Estimated by a model fitted to DFT

Crystal & Theory & Remark & Result \\
\hline
Al(111)/orthorhombic perovskite-type LaGaO$_{3}$(010) interface & ML-r2SCAN+rVV10 & this method failed a lab check: a work of adhesion's change between two substrates & interfacial cleavage energy 2.33 J m-2 \\
Cd(0001)/fluorite-type CoSi$_{2}$(110) interface & ML-r2SCAN+rVV10 & this method has passed no lab check, and failed one on pairs that react & interfacial cleavage energy 1.68 J m-2 \\
Cu$_{3}$TaS$_{4}$(110)/AlGaAs$_{2}$(112) [zincblende (110)] stack & ML-r2SCAN+rVV10 & - & work of separation (WoS) 0.89 J m-2 \\
I-42d ZnSnP2(110) on P213 ZrOS(110) & ML-r2SCAN+rVV10 & - & work of separation (WoS) 1.27 J m-2 \\
PtCoO$_{2}$(0001)/PbS(100) stack & ML-r2SCAN+rVV10 & this method failed a lab check: work of separation & work of separation (WoS) 3.13 J m-2 \\
Fm-3m InTe(100) on Fm-3m LiH(100) & ML-r2SCAN+rVV10 & this method failed a lab check: work of separation & work of separation (WoS) 0.39 J m-2 \\
PbBrF(001)/ZnTe(100) stack & ML-r2SCAN+rVV10 & - & work of separation (WoS) 0.45 J m-2 \\
Al(100)/TaSi$_{2}$(10$\bar{1}$0) stack & ML-r2SCAN+rVV10 & - & work of separation (WoS) 2.67 J m-2 \\